Machine-learning estimates, not calculations

Crystal  Method  Remark  Work of separation [J/m²]
ZnTe(110) [F4̄3m] with a NdMg₂(110) [Fd3̄m] overlayer  ML-r2SCAN+rVV10  this method failed a lab check: work of separation  1.5
AgLaOS(001) [P4/nmm] with an Ag(110) [Fm3̄m] overlayer  ML-r2SCAN+rVV10  this method failed a lab check: work of separation  1.7
CdS(100) [F4̄3m] with a Rb₂P₃(111) [Fmmm] overlayer  ML-r2SCAN+rVV10  -  0.6
Al(001)/polar orthorhombic hafnia-structured ZrO₂(210)  ML-r2SCAN+rVV10  this method failed a lab check: a work of adhesion's change between two substrates  1.2
P63mc InN(10-10) on P-3m1 Nd2O3(01-11)  ML-r2SCAN+rVV10  -  1.4
Zr₃AlN(010) [Cmcm] with a MoSi₂(101) [I4/mmm] overlayer  ML-r2SCAN+rVV10  -  4.3
In₂Ge₂O₇(110) [C2/m] with a FePt(100) [P4/mmm] overlayer  ML-r2SCAN+rVV10  this method failed a lab check: work of separation  2
Mo₅Si₃(101) [I4/mcm] with a MoO₂(101) [P4₂/mnm] overlayer  ML-r2SCAN+rVV10  -  3.3